Surrogate-model predictions for materials that may not exist (not simulated directly).

crystal & symmetry & case & method & work function [eV] \\
\hline
HfZrIrO$_3$ (10$\bar{1}$) & P2$_1$/m, monoclinic & - & ML-r2SCAN & 3.6 \\
DyRh3Si2 & P6/mmm & (10-10) surface & ML-r2SCAN & 3.9 \\